Calculated results with some random noise added

When a complex of a carbon atom occupying an oxygen site and hafnium in place of one aluminum atom in α-Al2O3 is calculated with approximate HSE06 (remark: C_O–Hf_Al(-3) has rearranged away from the named sites; the host may rearrange around C_O–Hf_Al(-3)), the binding energy (positive if they attract) (C_O(-2) + Hf_Al(-1) → C_O–Hf_Al(-3)) is 0.37 eV.
When C on O's site next to C on O's site in polar orthorhombic HfO2 is calculated with approximate HSE06 (remark: a level of C_O–C_O may be missing), the ε(-2/-4) referenced to the valence band edge is 4.81 eV.